Surrogate-model predictions

HfO2 [Pca21], La on Hf's site next to interstitial Be | estimated HSE06 hybrid DFT | binding energy of the complex for EF = Ev + Eg/2 (energy cost of separating the pair) 0.53 eV